Properties predicted by machine learning for materials that may not exist:

ML-r2SCAN run on Tl in Cu at 750 K finished: ΔG_seg (bulk → GB) = -0.73 eV
ML-r2SCAN run on amorphous Mg57Si38Ti5 oxide (remark: a learned potential made the glass) finished: energy of formation = -2.94 eV atom⁻¹
ML-HSE06 with spin–orbit coupling run on Hg0.625Zn0.375S0.1875Se0.8125/In0.25Al0.5625Ga0.1875As0.3125Sb0.6875 on AlP(001) (remark: this method failed a lab check) finished: valence band lineup (Hg0.625Zn0.375S0.1875Se0.8125 measured from In0.25Al0.5625Ga0.1875As0.3125Sb0.6875) = -0.98 eV
ML-r2SCAN run on MnPdGe (space group P-62m), neutral Pd vacancy, Pd-rich finished: ΔE_f = 1.38 eV
ML-DD-r2SCANH run on Bi3In4SrBa3Sb (space group #1) finished: predicted band gap E_g = 0.55 eV
ML-G0W0 with spin-orbit coupling run on In2Si3Se2 (space group #8) finished: predicted band gap E_g = 1.22 eV
ML-r2SCAN run on ordered Nb2Sn0.5Ge0.5Se4 (space group #15), (010) slab finished: surface energy per unit area = 0.22 J/m²
ML-r2SCAN+rVV10 run on rutile RuO2(110)/6H SiC(0001)A junction, fit 2 (remark: this method failed a lab check) finished: work per unit area to separate the interface into two free surfaces = 3.99 J/m²
ML-r2SCAN run on HfAl11ZnCo2P4 (space group P321) finished: predicted band gap E_g = 0.00 eV
ML-r2SCAN run on thallium iron fluoride (TlFeF) (space group #156) finished: Drude plasma frequency = 3.63 eV
ML-r2SCAN+rVV10 run on ZnAl2Se4 (space group Fd-3m) finished: isotropic average of the lattice thermal conductivity tensor at 300 K without isotopic disorder (phonon Boltzmann equation, r2SCAN meta-GGA) = 8.6 W/(m·K)
ML-r2SCAN+rVV10 run on Imma BaAg2(011) on Pnma Sb2S3(100) (remark: this method failed a lab check) finished: work per unit area to separate the interface into two free surfaces = 1.11 J/m²
ML-r2SCAN run on WInCsO4BrI (space group #64) finished: isotropic average of the lattice thermal conductivity tensor at 300 K without isotopic disorder (phonon Boltzmann equation, r2SCAN meta-GGA) = 0.60 W/(m·K)
ML-r2SCAN+rVV10 run on Y2Ge3BiAs9 (space group #4), (001) slab finished: ionization energy = 4.98 eV
ML-r2SCAN run on lanthanum copper silicide (La11Cu4Si6) (space group #12), (010) slab finished: E_vac − E_F = 2.95 eV
ML-r2SCAN with HSE06 band edges run on Rh2Ge3Se3 (space group #148), As substituting for Se (As_{Se}), growth conditions most conducive to defect formation (remark: further charges may be stable) finished: formation energy with the Fermi level at midgap = -0.23 eV
ML-r2SCAN run on PtAgAsTe2 (space group #36) finished: Drude plasma frequency = 1.25 eV
ML-r2SCAN run on Y3TaZn12C12 (space group P-3m1) finished: predicted band gap E_g = 0.00 eV
ML-GW (G0W0@r2SCAN) run on potassium chromium fluoride (K3CrF6) (space group #225) finished: predicted band gap E_g = 7.56 eV
ML-PBEsol run on tantalum ruthenium arsenide (TaRuAs2) (space group #62) finished: ΔE_f = -0.39 eV atom⁻¹
ML-r2SCAN run on Ni2FeGe (space group P4/mmm), neutral Ge vacancy, Ge-rich finished: ΔE_f = 1.84 eV
ML-r2SCAN+rVV10 run on AlSiS (space group #166) finished: predicted band gap E_g = 1.12 eV
ML-r2SCAN+rVV10 run on TiO2–SiO2–ZrO2 glass (46 mol% TiO2, 30 mol% SiO2, 24 mol% ZrO2) (remark: a learned potential made the glass) finished: formation energy E_f = -3.26 eV atom⁻¹
ML-r2SCAN+rVV10 run on intermetallic NaAgBi (space group #129) finished: predicted band gap E_g = 0.00 eV